Crystal	Space group	Case	Method	Electron affinity [eV]
(10-11) Ag3AuS2 surface	R32	from the bulk band edges	ML-r2SCAN meta-GGA	4.38
(10-11) Al6TeO12 surface	R-3	from the bulk band edges	ML-r2SCAN meta-GGA	3.75
(010) C28H22CuGe8O6 surface	P-1	from the bulk band edges	ML-r2SCAN+rVV10	3.24
(210) Fe2Si2O7 surface	Pnma	from the bulk band edges	ML-r2SCAN meta-GGA	5.29
(011) La2YTaO7 surface	Cmcm	from the bulk band edges	ML-r2SCAN meta-GGA	1.95
(110) MgBeSe2 surface	Pmc2_1	from the bulk band edges	ML-HSE06 hybrid DFT	2.77
(10-11) Ba3Al2WO9 surface	P-3m1	from the bulk band edges	ML-r2SCAN meta-GGA	2.29
(010) SrNi2(VO4)2 surface	P-1	from the bulk band edges	ML-r2SCAN+U	3.85
(10-14) YSc(BO3)2 surface	R-3	from the bulk band edges	ML-HSE06 hybrid DFT	1.53
(130) SrZnF4 surface	Cmc2_1	from the bulk band edges	ML-HSE06 hybrid DFT	1.35
(001) BaAgSeF surface	P4/nmm	from the bulk band edges	ML-HSE06 hybrid DFT	3.32
(31-42) Mg3Mn2V4CdO16 surface	R32	from the bulk band edges	ML-r2SCAN+U	4.24